Estimated by a model fitted to DFT

When Nb3Au(111) covered by TaTe2(20-1) is calculated with estimated r2SCAN+rVV10, the work of separation per unit area is 2.3 J/m².
When Li2S(110) covered by BiInO3(100) is calculated with estimated r2SCAN+rVV10, the work of separation per unit area is 1.2 J/m².
When NbTe2(20-1) covered by LaRh(001) is calculated with estimated r2SCAN+rVV10, the work of separation per unit area is 1.4 J/m².
When Pm-3m NdB6(111) on P63/mmc MoS2(0001) is calculated with estimated r2SCAN+rVV10 (remark: this method failed a lab check: work of separation), the work of separation per unit area is 0.4 J/m².
We ran estimated r2SCAN+rVV10 on P-421c Pd4S(100) on R-3m Ba3As2O8(0001) (remark: this method failed a lab check: work of separation) and found that its work of separation per unit area is 1 J/m².
When KErS2(0001) covered by GaP(110) is calculated with estimated r2SCAN+rVV10, the work of separation per unit area is 0.3 J/m².
When Cmcm TaB(111) on Fd-3m SrPd2(100) is calculated with estimated r2SCAN+rVV10, the work of separation per unit area is 3 J/m².
We ran estimated r2SCAN+rVV10 on ZnAs(001) covered by WC(10-10) (remark: this method failed a lab check: work of separation) and found that its work of separation per unit area is 1.6 J/m².